# Surrogate-model predictions

Calculations on H40C19N16 [P2_1] with ML-r2SCAN+rVV10 shifted to the HSE06 gap yield a direct absorption edge (α = 1 μm⁻¹) of 4.7 eV. Calculations on NaMgZn2InS5 [P2_1/m] with ML-r2SCAN shifted to the HSE06 gap yield a direct absorption edge (α = 1 μm⁻¹) of 2.9 eV. With ML-r2SCAN+U shifted to the HSE06 gap, we obtain for ZnInMoF6 [P1] a direct absorption edge (α = 1 μm⁻¹) of 3.9 eV. With ML-r2SCAN+rVV10 shifted to the HSE06 gap, we obtain for NaAgGa2Te4 [I-42m] a direct absorption edge (α = 1 μm⁻¹) of 1.1 eV. Calculations on FrK2PaS4 [P2/m] with ML-r2SCAN+rVV10 shifted to the HSE06 gap yield a direct absorption edge (α = 1 μm⁻¹) of 3.0 eV. With ML-r2SCAN+rVV10 shifted to the HSE06 gap, we obtain for C8H6O6Ba [P-1] a direct absorption edge (α = 1 μm⁻¹) of 4.9 eV. With ML-r2SCAN+U shifted to the HSE06 gap, we obtain for CaTa2AgO7 [Fdd2] a direct absorption edge (α = 1 μm⁻¹) of 1.7 eV. Calculations on C8H7NS [P2_1] with ML-r2SCAN shifted to the HSE06 gap+SOC yield a direct absorption edge (α = 1 μm⁻¹) of 3.7 eV.